At the ML-r2SCAN level, Zr2Mn4Si [I4/mmm] shows a predicted band gap with SOC of 0.00 eV. At the ML-r2SCAN level, Sr4Al12Cu3Sb4Ru [P-6m2, hexagonal] shows a predicted band gap with SOC of 0.00 eV. At the ML-HSE06 level, LaIn5Te10Au2 [P-42m, tetragonal] shows a predicted band gap with SOC of 0.78 eV. According to ML-r2SCAN, Ta2Al3SiRuPt13 [Cmcm] has a predicted band gap with SOC of 0.00 eV.